Estimated by a model fitted to DFT

[ML-r2SCAN meta-GGA] SiC (space group F-43m), Ta migration by the interstitial mechanism, 3C, charge 0: migration barrier = 1.62 eV
[surrogate r2SCAN meta-GGA] β-Ga2O3, Vac_{Ga}-mediated Nb_{Ga} diffusion, 1- charge state: migration barrier = 2.62 eV
[estimated r2SCAN meta-GGA] wurtzite BeO, Br_{i} migration, 1+ charge state: migration barrier = 1.89 eV
[ML-estimated r2SCAN meta-GGA] zinc blende AlAs, Zn_{i} migration, 2+ charge state: migration barrier = 0.52 eV
[ML-r2SCAN meta-GGA] monoclinic ZrO2, C_{i} migration, neutral charge state: migration barrier = 2.02 eV
[surrogate HSE06 hybrid DFT] ZnSe (space group F-43m), Au migration by the interstitial mechanism, zinc-blende, charge -1: migration barrier = 0.77 eV
[ML-HSE06 hybrid DFT] rutile GeO2, Cd_{i} migration, 2+ charge state: migration barrier = 0.26 eV
[estimated HSE06 hybrid DFT] fluorite-type CaF2, Br_{i} migration, 1+ charge state: migration barrier = 1.16 eV
[ML-HSE06 hybrid DFT] corundum Al2O3, Vac_{Al}-mediated W_{Al} diffusion, neutral charge state: migration barrier = 2.9 eV
[ML-predicted r2SCAN meta-GGA] zinc blende ZnTe, Ag_{i} migration, 2+ charge state: migration barrier = 0.47 eV
[ML-predicted r2SCAN meta-GGA] SiO2 (space group P3221), H migration by the interstitial mechanism, α-quartz, charge -1: migration barrier = 0.77 eV
[ML-r2SCAN meta-GGA] SiGe (space group F-43m), Sn migration by the interstitial mechanism, ordered zinc-blende, charge -1: migration barrier = 1.08 eV
[ML-HSE06 hybrid DFT] zircon-type HfSiO4, N_{i} migration, 1+ charge state: migration barrier = 2.05 eV
[ML-r2SCAN meta-GGA] garnet Y3Al5O12, Br_{i} migration, 1- charge state: migration barrier = 1.05 eV
[ML-predicted r2SCAN meta-GGA] β-Si3N4, Ga_{i} migration, 1- charge state: migration barrier = 0.23 eV
[estimated HSE06 hybrid DFT] ordered zinc blende In0.5Ga0.5As, Ni_{i} migration, 2+ charge state: migration barrier = 0.65 eV
[ML-predicted r2SCAN meta-GGA] rock salt TiC, Vac_{C}-mediated Pd_{C} diffusion: migration barrier = 4.86 eV
[estimated r2SCAN meta-GGA] WC-type TaN, Vac_{N}-mediated H_{N} diffusion: migration barrier = 3.03 eV
[estimated r2SCAN meta-GGA] diamond-cubic C, Vac_{C}-mediated K_{C} diffusion, 1- charge state: migration barrier = 9.04 eV
[ML-predicted HSE06 hybrid DFT] GaN (space group P63mc), Cr migration by the interstitial mechanism, wurtzite, charge +2: migration barrier = 1.51 eV
[ML-predicted r2SCAN meta-GGA] AlN (space group P63mc), S migration by the vacancy mechanism, wurtzite, on N's site, paired with a vacancy of N, charge 0: migration barrier = 5.13 eV
[surrogate HSE06 hybrid DFT] BAs (space group F-43m), Ca migration by the vacancy mechanism, zinc-blende, on B's site, paired with a vacancy of B, charge -4: migration barrier = 3.92 eV
[estimated r2SCAN meta-GGA] zinc blende ZnS, Zr_{i} migration, 2+ charge state: migration barrier = 1.42 eV
[ML-predicted HSE06 hybrid DFT] polar orthorhombic HfO2, Vac_{O}-mediated N_{O} diffusion, 3+ charge state: migration barrier = 1.26 eV